Machine-learning estimates, not calculations

{"compound": "zinc-blende SiGe", "space_group": "F-43m", "system": "Ba on Si's site next to interstitial H, an ordered alloy", "method": "ML-predicted HSE06", "remark": "shallow levels aren't counted", "acceptor level (−1/0) above Ev [eV]": 0.47}
{"compound": "wurtzite BeO", "space_group": "P63mc, hexagonal", "system": "Cl–Li defect pair (Cl_i–Li_Be)", "method": "ML-predicted HSE06", "remark": "shallow levels aren't counted", "acceptor level (−1/0) above Ev [eV]": 5.8}